Predictions of a model fitted to DFT for known or invented materials (not simulated directly):

According to ML-r2SCAN meta-GGA, Lu$_2$SeS$_2$ [Fddd] has a static k value of 14.4.

According to ML-r2SCAN+rVV10, amorphous Si43Co38Hf19 oxide (remark: a learned potential made the glass) has an elastic modulus of 80 GPa.

According to ML-r2SCAN meta-GGA, Y$_5$SnSe$_4$ [I4/m] has a plasma frequency of 4.45 eV.

According to ML-r2SCAN meta-GGA, the (0001) facet of MgPdF$_6$ [R-3] (from the bulk band edges) has an ionization potential (IP) of 10.74 eV.

At the ML-r2SCAN+rVV10 level, a film of monoclinic As$_2$Te$_3$(201) on trigonal SrGeTeO$_6$(11-22) (remark: this method failed a lab check) shows a work per unit area to separate the interface into two free surfaces of 0.35 J/m².

At the ML-r2SCAN with hybrid band edges level, a-Si$_{0.6}$Be$_{0.4}$O$_{0.97}$N$_{0.42}$ deposited on GaN (remark: a learned potential made the glass; this method failed a lab check) shows a conduction band offset of the insulator with respect to the semiconductor of 3.40 eV.

According to ML-HSE06 hybrid DFT, GaY$_3$O$_6$ [I4$_1$/amd] has an E$_f$ of -3.25 eV atom⁻¹.

According to ML-r2SCAN meta-GGA, CdV on amorphous ZrO2 (remark: a learned potential made the glass) has an unrelaxed W$_{ad}$ of 1.04 J/m².